Estimates, from a fitted model

Columns: ML-estimated fundamental gap [electronvolts]; ML-estimated Debye temperature [kelvins]
Cd₀.₉₅₁Li₀.₀₁₄₁Se₀.₈₅S₀.₁₅ = 1.84 185
SrPdO₂ (space group R3̄m, no. 166) = 1.39 372
Ag3S7Sb3Sn (space group Fm-3m) = 1.40 198
SrAlBH₂S₃ = 3.72 323
Al3Se4 = 2.98 258
Bi₀.₄₆Sb₁.₅₄Se₂.₅₆S₀.₄₄ = 0.97 181
K₂Ga₃RhSe₆ = 1.61 191
GaAs₂ = 0.91 284
AsNi₂FeO₆ = 2.19 546
Cs₂In₄Te₇ = 1.61 123
RbGdGeS₄ = 3.37 213
B2Te1.99O0.01Se = 1.76 188
Al2GdO4Cl = 6.22 485
SrEr2Te4 = 1.54 183
Al₀.₈In₀.₂P = 2.41 451
Er₂In₂Hg₂Se₃S₅ = 1.95 189
Te₂Mo₃S₇Cl₁₀ = 1.83 182
Li₂ZnSnTe₄ = 1.08 183
AgCoSe₂ = 0.42 207
NaSr₀.₀₆Cd₀.₉₄CO₃F (space group P6̄m2, no. 187) = 5.23 339
Rb0.96Cs0.04I = 5.87 107
La₁.₉In₀.₁O₃ = 5.32 360
V₂ZnP₂S₃ = 0.49 402
Hg₃Cu₂Ge₂S₄Se₄ = 1.22 201
P8I2O11 = 3.85 228
Sn₀.₉₉P₀.₀₁O₂ = 3.86 549
Mg2Sn0.95Cd0.05 (space group Fm-3m) = 0.39 329
CuNb₂V₂O₁₁ = 1.69 440
ZnIn₄P₄S = 1.55 294
AsSCl = 2.69 180
LiEuTaS₄ = 1.59 244
Hf₀.₁₅Ti₀.₈₅Se₂ = 0.08 226